Ge₄₁S₃₇Sb₂₂ glass / ML-r2SCAN with HSE06's shift (remark: a learned potential made the glass; this method failed a lab check) / predicted optical band gap (Tauc) 0.53 eV
P63mc PbI2(0001) [4H polytype] on Pmc21 ScAlN2(010) [wurtzite (10-10)] / ML-r2SCAN+rVV10 with HSE06 band edges / valence band offset of the film with respect to the substrate -1.69 eV
Ba₂H₆Ru (Fm3̄m), (1 1 1) slab / ML-r2SCAN+rVV10 / ionization potential (IP) 2.71 eV
tetragonal CaGeN₂(001) with an orthorhombic PtSi(011) overlayer / ML-r2SCAN+rVV10 with HSE06 band edges (remark: this method failed a lab check) / electron injection barrier 2.14 eV
La₀.₅Bi₀.₅ScO₃/Ca₀.₅Pb₀.₅Sn₀.₂₅Ti₀.₇₅O₃ heterojunction, (001) orientation, at the in-plane lattice constant of PrScO₃ / an ML model of a dielectric-dependent hybrid with spin–orbit coupling (remark: this method failed a lab check) / valence band offset of the first layer with respect to the second layer -0.22 eV
AlGaAs (50% Al)/ZnSTe (62.5% Te) heterojunction, (001) orientation, at the in-plane lattice constant of GaAs / ML-HSE06 with spin–orbit coupling (remark: this method failed a lab check) / conduction band offset of the second layer with respect to the first layer -0.03 eV
Ge₂Ho₂O₇ pyrogermanate / ML-r2SCAN / bulk modulus B 150 GPa
Pm-3m YPd3(111) on I41/a SrAu2O4(110) / ML-r2SCAN+rVV10 (remark: this method failed a lab check) / work of separation 3.33 J m⁻²
Ba2MgZn3W4 (P-4m2) / ML-r2SCAN / shear modulus 28.2 GPa
Al₇₂N₂₃O₇₂Sb (P3m1), (0001) slab, from the bulk band edges / ML-HSE06 / ionization potential (IP) 6.16 eV
Sr3Cu2Zn2N4 (Cmc21) / ML-r2SCAN / static dielectric constant 15.8
B₂Rb₃S₆Sb (C2/m) / ML-r2SCAN / bulk modulus B 19.3 GPa